Machine-learning estimates for possibly hypothetical materials (not first-principles results).

[ML-r2SCAN meta-GGA] Rb3Cr7O12 in Im-3, no. 204, evaluated at temperature T = 300 K: isotopically pure lattice thermal conductivity = 13 W m⁻¹ K⁻¹
[ML-r2SCAN meta-GGA] PtGa2/InAlAs2(110): specific interfacial energy = 0.7 J m⁻²